These calculated values have been blurred a little, so none is exact

Task: estimate the approximate HSE06 result for Ta on Hf's site in monoclinic HfO2 (space group P21/c).
Answer: (0/-1) level measured from the valence band maximum 5.2 eV